compound	functional	mass density [g/cm^3]
melt-quenched amorphous Ge–S (47 at.% Ge and 53 at.% S)	an ML model of a learned potential	3.4